Properties predicted by machine learning for possibly hypothetical materials (not simulated directly).

Pt(001) on NiSi2(110) (fluorite structure)
functional: ML-r²SCAN+rVV10
remark: this method failed a lab check
ideal work of separation: 4.61 J m⁻²

Be2Si5N8 (P-42m, tetragonal)
functional: ML-r²SCANh
total (electronic + ionic) dielectric constant: 7.6

Ba4Bi2Cd2Ge10(Ge2) (P1)
functional: ML-r²SCAN+rVV10
estimated VBM–CBM gap: 0.00 eV

a-B6Fe17Ni77
functional: ML-r2SCAN meta-GGA
remark: a learned potential made the glass; the modulus is about 15% above a fully relaxed glass's
elastic modulus (E): 128 GPa

PdGa5 on an AlN(0001) substrate
functional: ML-r²SCAN with HSE06 band edges
remark: this method failed a lab check
φBn: 2.50 eV

TlAg47S24 (P2/m, monoclinic)
functional: ML-r2SCAN meta-GGA
E_f: -0.15 eV per atom

melt-quenched amorphous Si0.85La0.08Mg0.07Ox
functional: an ML model of a learned potential
density: 2.55 g cm⁻³

non-crystalline Zr0.5Sn0.23Ta0.15Ti0.12O2.075
functional: ML-r²SCAN+rVV10
remark: a learned potential made the glass
energy of formation ΔEf: -3.10 eV per atom

non-crystalline B0.54Lu0.46O1.5
functional: ML-r2SCAN meta-GGA
remark: a learned potential made the glass
zero-frequency dielectric constant: 9.2

Pd6Sn2Te (R32, rhombohedral)
functional: ML-r2SCAN meta-GGA
plasma frequency ωp: 4.00 eV

HfSiO4(100)/TbPO4(110) junction
functional: ML-r²SCAN+rVV10
remark: this method failed a lab check
ideal work of separation: 2.00 J m⁻²

Pd7SnSi2 (I4/mmm, tetragonal), (112) surface
functional: ML-r2SCAN meta-GGA
work function: 4.72 eV

Y9Zn2Ni4Rh21 (Cmm2, orthorhombic)
functional: ML-r2SCAN meta-GGA
plasma frequency ωp: 2.69 eV

calcium heptafluorotantalate (CaTaF7) (P21/m, monoclinic)
functional: ML-r2SCAN meta-GGA
effective mass of holes: 7.2 m_0

ZrSn2F8 (R3m, rhombohedral), (11-20) surface
functional: ML-r²SCAN+rVV10
specific surface energy: 0.33 J m⁻²

Nb5Mn3 (Im-3m, cubic), (211) surface
functional: ML-r2SCAN meta-GGA
work function: 3.78 eV